## hexagonal AuAl<sub>6</sub>Li<sub>3</sub>I<sub>2</sub> (P6<sub>3</sub>/mcm, no. 193)
ML-DFT (r2SCAN) results
reflectance (550 nm): 49.6 %

## Sr6Ca9Al10Mo5O45 (P1)
ML-DFT (r2SCAN) results
vibrational free energy (50 K): 70.3 meV/atom

## Cu<sub>2</sub>Sb/N-terminated diamond (111)
ML-r²SCAN with HSE06 band edges results
remark: this method failed a lab check
hole barrier: 4.37 eV

## tetragonal FeHf<sub>2</sub> (I4/mmm, no. 139)
ML-DFT (PBEsol) results
magnetisation: 0.029 T

## monoclinic AgTlHo<sub>2</sub>Se<sub>4</sub> (Cc, no. 9)
ML-r²SCAN+rVV10 results
formation energy with spin-orbit coupling: -1.44 eV/atom

## tetragonal Ti<sub>2</sub>VTa (P4/mmm, no. 123)
ML-DFT (r2SCAN) results
elastic constant (C12): 93 GPa

## tetragonal Fe<sub>5</sub>TaTi<sub>4</sub> (P4/mmm, no. 123)
ML-DFT (r2SCAN) results
least unscreened plasma energy over polarisations: 3.08 eV

## tetragonal HfLiSbS<sub>4</sub> (P4<sub>1</sub>22, no. 91)
ML-hybrid DFT (HSE06) results
density: 4.51 g/cm³